Properties predicted by machine learning for materials that may not exist

ML-r2SCAN with hybrid band edges run on amorphous Hf0.6Ti0.4O2 on monolayer WSe2 (remark: a learned potential made the glass; this method failed a lab check) finished: conduction band offset of Hf0.6Ti0.4O2 with respect to WSe2 = 0.5 eV
ML-r2SCAN with hybrid band edges run on amorphous Al0.6Y0.4O0.91N0.39 on 4H-SiC (remark: a learned potential made the glass; this method failed a lab check) finished: conduction band offset of Al0.6Y0.4O0.91N0.39 with respect to 4H-SiC = 0.4 eV
ML-r2SCAN with hybrid band edges, after melting in r2SCAN run on a-In0.7Pr0.3O1.5/InP (remark: this method failed a lab check; 4f levels left out) finished: conduction band offset of In0.7Pr0.3O1.5 with respect to InP = 0.0 eV
ML-r2SCAN with hybrid band edges run on a-Y0.9Ta0.1O1.6/Ga2AsP (remark: a learned potential made the glass; this method failed a lab check) finished: conduction band offset of Y0.9Ta0.1O1.6 with respect to Ga2AsP = 1.4 eV